Compound  Theory  Shortest interatomic distance across the interface [Å]
Cmcm ZrSi2(010) on Amm2 BaTiO3(100), fit 3  ML-r2SCAN+rVV10  2.09
V$_{2}$AlC(0001) (P6$_{3}$/mmc) grown on BaTiO$_{3}$(100) (Amm2)  ML-r2SCAN+rVV10  1.97
SmRh(110) (Pm-3m) grown on Ga$_{2}$Te$_{5}$(121) (I4/m)  ML-r2SCAN+rVV10  2.45
KBr(100) (Fm-3m) grown on ZrSe$_{2}$(0001) (P-3m1)  ML-r2SCAN+rVV10  3.55
TiSi$_{2}$(021) (Cmcm) grown on CaHBr(001) (P4/nmm)  ML-r2SCAN+rVV10  3.24
Zr$_{3}$GeO$_{8}$(001) (I-42m) grown on Si$_{3}$Ge(110) (P-4m2) [diamond structure (100)]  ML-r2SCAN+rVV10  1.69
GeTe(11-20) (R3m) grown on PrOCl(001) (P4/nmm)  ML-r2SCAN+rVV10  3.37
Sn(101) (I4$_{1}$/amd) grown on InSb(110) (F-43m)  ML-r2SCAN+rVV10  2.89
PtCoO$_{2}$(0001) (R-3m) grown on V$_{2}$AlC(0001) (P6$_{3}$/mmc)  ML-r2SCAN+rVV10  2.39
MoP$_{2}$(010) (Cmc2$_{1}$) grown on ZnAl$_{2}$Te$_{4}$(100) (I-4)  ML-r2SCAN+rVV10  2.47
CaTiO$_{3}$(100) (Pnma) grown on InGaAs$_{2}$(100) (P-4m2) [zincblende (110)]  ML-r2SCAN+rVV10  2.00
K(110) (Im-3m) grown on Ba$_{2}$ZrS$_{4}$(001) (I4/mmm)  ML-r2SCAN+rVV10  3.09